| Crystal | Symmetry | Functional | γ_surf [J/m²] |
|---|---|---|---|
| Al3Co(20-1) surface | No. 12 | ML-r2SCAN meta-GGA | 1.57 |
| Ca2CuPd3(10-11) surface | No. 166 | ML-r2SCAN meta-GGA | 1.16 |
| Al3Mn4Ti(105) surface | No. 139 | ML-r2SCAN meta-GGA | 1.76 |
| MgNi15O32Si8(20-1) surface | No. 12 | ML-r2SCAN+U | 1.91 |